crystal, symmetry, method, remark, result
Ag2CuAlF6, C2/m, ML-r2SCAN, -, conduction-band effective mass 0.74 m₀
MgInSi (magnesium indium silicide), #14, "ML-r2SCAN, quasi-harmonic to first order", -, r²SCAN orientation-averaged coefficient of linear thermal expansion at room temperature 16.2 ppm/K
2L-CaCl2O4, -, ML-r2SCAN+rVV10, this method failed a lab check, work of separation 0.309 J/m2
Ba7Mg14Al3Ga15N32, #8, ML-r2SCAN+rVV10, -, shear modulus μ 83 GPa